Crystal & Space group & System & Method & Remark & Result \\
\hline
Mg₁₂In₅Sn₂Hg₅ & Imma & - & ML-r2SCAN meta-GGA & - & width of the hyperbolic region 0.000 eV \\
Ba₅SiMg₆ & Immm & - & ML-r2SCAN meta-GGA & - & reflectance at the dip minimum 47.6 % \\
ordered Hf₂Ga₀.₅Al₀.₅ & C2/m & - & ML-r2SCAN meta-GGA & - & ratio of absorption cross-section to particle volume for a small sphere suspended in water at wavelengths of 700 to 1350 nm 4.80 μm²/μm³ \\
FrCs₃Sn₈Cl₂₀ & Pnnm & - & ML-r²SCAN shifted to the HSE06 gap + spin-orbit coupling & - & coefficient of direct absorption for 589 nm light 0.0 per μm \\
Pd₂O(SO₄) & P2/m & - & ML-r²SCAN+rVV10 & - & cohesive energy 4.14 eV atom⁻¹ \\
AgGa3As2Te2 & P-4m2 & N on Te's site & ML-r²SCAN with HSE06 band edges & further charges may be stable & E_CBM - E(0/1−) 0.68 eV \\
Ti₃AlC(110) deposited on As₂Te₃(100) & - & - & ML-r²SCAN+rVV10 & - & smallest cross-interface atomic separation 2.50 Å \\
MgPu2PO6 & P1 & - & ML-r²SCAN+U & - & single-crystal elastic constant C44 59.0 GPa \\
SrGaAlTe₄ & P4/nbm & - & ML-r2SCAN meta-GGA & - & estimated bandgap volume deformation potential αV 1.01 eV \\
Ba₈Sn₂Sb & C2/m & - & ML-r2SCAN meta-GGA & - & bulk resistivity times mean free path along the axis where the product is largest 161 ×10⁻¹⁶ Ω m² \\
RbBa₄Ge₂AuSe₉ & C2 & - & ML-r2SCAN meta-GGA & - & r2SCAN-calculated gap in the absence of spin-orbit effects 1.76 eV \\
PdCl2 & C2/c & at 300 K & ML-r²SCAN+rVV10 & - & frequency below which phonons contribute 90% of κL 146 cm⁻¹ \\